{"compound": "HfPt3 on CdS(0001)", "method": "ML-DFT-r2SCAN", "areal energy density of the interface [J/m2]": 1.13}
{"compound": "O-terminated diamond(001) contacted by YRh2", "method": "ML-DFT-r2SCAN", "areal energy density of the interface [J/m2]": -3.78}
{"compound": "SiGe(001) contacted by TiIr", "method": "ML-DFT-r2SCAN", "areal energy density of the interface [J/m2]": 0.63}
{"compound": "GaP(110) contacted by TaPd3", "method": "ML-DFT-r2SCAN", "areal energy density of the interface [J/m2]": 0.74}
{"compound": "Ag on AlN(000-1)", "method": "ML-DFT-r2SCAN", "areal energy density of the interface [J/m2]": 2.18}
{"compound": "AlGaSb2(110) contacted by MgAg", "method": "ML-DFT-r2SCAN", "areal energy density of the interface [J/m2]": 0.42}
{"compound": "AlSb(001) contacted by Yb3Ge5", "method": "ML-DFT-r2SCAN", "areal energy density of the interface [J/m2]": 0.35}
{"compound": "Cd on SiGe(110)", "method": "ML-DFT-r2SCAN", "areal energy density of the interface [J/m2]": 0.76}
{"compound": "Ga2AsP(001) contacted by Ni3Si", "method": "ML-DFT-r2SCAN", "areal energy density of the interface [J/m2]": 1.18}
{"compound": "Rh on 3C-SiC(110)", "method": "ML-DFT-r2SCAN", "areal energy density of the interface [J/m2]": 0.71}
{"compound": "AlAs(001) contacted by LaSi", "method": "ML-DFT-r2SCAN", "areal energy density of the interface [J/m2]": -0.39}
{"compound": "6H-SiC(000-1) contacted by α-FeSi2", "method": "ML-DFT-r2SCAN", "areal energy density of the interface [J/m2]": 1.47}
{"compound": "Si(110) contacted by Ti4P3", "method": "ML-DFT-r2SCAN", "areal energy density of the interface [J/m2]": 1.14}
{"compound": "ScP on AlSb(110)", "method": "ML-DFT-r2SCAN", "areal energy density of the interface [J/m2]": 0.89}
{"compound": "Ti3SiC2 on diamond(001)", "method": "ML-DFT-r2SCAN", "areal energy density of the interface [J/m2]": 1.22}
{"compound": "InAlAs2(001) contacted by Ti3Au", "method": "ML-DFT-r2SCAN", "areal energy density of the interface [J/m2]": 0.12}
{"compound": "β-Ga2O3(001) contacted by IrGe", "method": "ML-DFT-r2SCAN", "areal energy density of the interface [J/m2]": 1.48}
{"compound": "CdS(0001) contacted by NiGa", "method": "ML-DFT-r2SCAN", "areal energy density of the interface [J/m2]": 0.79}
{"compound": "Hf5Si3 on GaSb(110)", "method": "ML-DFT-r2SCAN", "areal energy density of the interface [J/m2]": 0.84}
{"compound": "3C-SiC(110) contacted by TiRu", "method": "ML-DFT-r2SCAN", "areal energy density of the interface [J/m2]": 2.06}
{"compound": "Sn on CdZnTe2(110)", "method": "ML-DFT-r2SCAN", "areal energy density of the interface [J/m2]": 0.41}
{"compound": "CdSe(10-10) contacted by Zr3Cu4Si2", "method": "ML-DFT-r2SCAN", "areal energy density of the interface [J/m2]": -0.05}
{"compound": "Si(110) contacted by CoAl, with interfacial O", "method": "ML-DFT-r2SCAN", "areal energy density of the interface [J/m2]": -0.34}
{"compound": "AlSb(001) contacted by PdCu3", "method": "ML-DFT-r2SCAN", "areal energy density of the interface [J/m2]": 0.23}